Properties predicted by machine learning for materials that may not exist (not calculations):

With ML-r²SCAN, we obtain for Sc5Al4 in P63/mcm a density of 2.93 g/cc.

With ML-r²SCAN, we obtain for Rb3Ba10Mn2Sn15O50 in P2/m a density of 6.14 g/cc.

With ML-r²SCAN, we obtain for Nb5Ge2H4 in I4/mmm a density of 7.92 g/cc.

With ML-r2SCAN+U, we obtain for InCo3O6 in I4mm a density of 6.29 g/cc.